Predictions of a model fitted to DFT.

| crystal | symmetry | case | functional | E_f [eV] |
|---|---|---|---|---|
| Ru2Si2Y | P4/mbm, no. 127 | neutral Va_{Y}, yttrium chemical potential at its upper limit | ML-r²SCAN | 3.96 |
| B14Pd6Rh15Y6 | P4, no. 75 | neutral Va_{Rh}, rhodium chemical potential at its upper limit | ML-r²SCAN | 1.69 |
| AgBiSe3Sr | P21/m, no. 11 | neutral Va_{Sr}, strontium chemical potential at its upper limit | ML-r2SCAN+rVV10 | 5.45 |
| CuFeSb6 | C2/m, no. 12 | neutral Va_{Cu}, copper chemical potential at its upper limit | ML-r2SCANh | 0.86 |